Estimates from a network trained on simulations for real and hypothetical materials (not simulated directly).

* trigonal MnMgGe3O8 (P31): ML-DFT-HSE06 high-frequency dielectric constant ε_∞ 3.11
* rhombohedral Cd2Zn2BeS5 (R-3m): ML-r2SCAN+rVV10, quasi-harmonic to first order α_V/3 at 300 K (r2SCAN) 6.5 10⁻⁶/K
* orthorhombic MoCa2Sr3O6 (Fddd): ML-DFT-r2SCAN static dielectric constant ε_0 15.8
* orthorhombic SnGa4O7 (Pmn21), nitrogen substituting for tin, in the growth that favours it most: ML-r2SCAN with HSE06 band edges (remark: further charges may be stable) midgap formation energy 4.28 eV